Calculated results with some random noise added

approximate HSE06 predicts that a nearest-neighbor pair of the gallium vacancy and zinc in place of one gallium atom in wurtzite GaN (P63mc) (remark: Zn_Ga–v_Ga can rearrange into a lower defect) has an association energy for Zn_Ga(-1) + v_Ga(-2) → Zn_Ga–v_Ga(-3) of -0.59 eV. approximate HSE06 predicts that a complex of F at an O site and substitutional Ti on the Al sublattice in α-Al2O3 has a binding energy (positive if they attract) (F_O(-1) + Ti_Al(-1) → F_O–Ti_Al(-2)) of 0.99 eV. approximate HSE06 predicts that a nearest-neighbor pair of a lithium interstitial and substitutional sodium on the zinc sublattice in B4 ZnO (remark: a level of Na_Zn may be missing) has a pair binding energy at total charge 0 of 0.73 eV. approximate HSE06 gives the Al_B substitutional defect as a nearest neighbour of C substituting for B in bulk hexagonal BN a complex binding energy with E_F at the valence band's top of 0.45 eV.